Rough figures, taken from calculations and perturbed at random

compound, space group, system, functional, remark, result
alumina, C2/m, "diffusion of interstitial Au, θ-phase, +1 charge state", approximate r²SCAN, -, migration barrier (along [0 1 0]) 0.66 eV
carbon, Fd-3m, "diffusion of interstitial Ge, diamond-cubic, +2 charge state", approximate r²SCAN, -, migration barrier (in all three dimensions) 4.7 eV
beryllium oxide, P6_3mc, "vacancy-mediated Cd diffusion on the Be sublattice, wurtzite, -2 charge state", approximate r²SCAN, -, migration barrier (within the (0 0 1) plane) 1.75 eV
tantalum carbide, Fm-3m, "vacancy-mediated Pd diffusion on the Ta sublattice, rock-salt", approximate r²SCAN, "The lowest form has the vacancy as far from the guest as the definition allows, so they may repel, and be kept together only by the definition", migration barrier (in all three dimensions) 4.52 eV
MgO, Fm-3m, "Cl migration by the interstitial mechanism, rock-salt, charge +1", approximate r²SCAN, -, migration barrier (in all three dimensions) 3.01 eV
zinc telluride, F-43m, "diffusion of interstitial Ta, zinc-blende, +2 charge state, unpaired electrons: 3", approximate HSE06, "The search reached its limit of time before it had tried every likely hop, so a lower path is likelier than usual; If the spin changes on the way, to 1 unpaired electrons, the barrier in r2SCAN could be as low as 1.74 eV", migration barrier (in all three dimensions) 1.68 eV
disilicon dinitride oxide, Cmc2_1, "diffusion of interstitial Al, orthorhombic, +3 charge state", approximate HSE06, -, migration barrier (along [0 0 1]) 0.72 eV
zinc oxide, P6_3mc, "diffusion of interstitial Al, wurtzite, +3 charge state", approximate HSE06, "In r2SCAN a form with the displaced host atom further from the guest, or the host further rearranged, lies up to 0.3 eV below the lowest compact form", migration barrier (within the (0 0 1) plane) 1.74 eV
gallium nitride, P6_3mc, "diffusion of interstitial W, wurtzite, +3 charge state, unpaired electrons: 1", approximate HSE06, -, migration barrier (within the (0 0 1) plane) 1.4 eV
niobium, Im-3m, "vacancy-mediated Ti diffusion on the Nb sublattice, bcc", approximate r²SCAN, -, migration barrier (in all three dimensions) 0.46 eV
zinc selenide, F-43m, "diffusion of interstitial Ru, zinc-blende, neutral, unpaired electrons: 2", approximate HSE06, -, migration barrier (in all three dimensions) 1.23 eV
boron nitride, P6_3/mmc, "diffusion of interstitial Al, hexagonal, +3 charge state", approximate HSE06, -, migration barrier (within the (0 0 1) plane) 0.35 eV
aluminum nitride, P6_3mc, "vacancy-mediated La diffusion on the Al sublattice, wurtzite, -3 charge state", approximate r²SCAN, -, migration barrier (within the (0 0 1) plane) 3.62 eV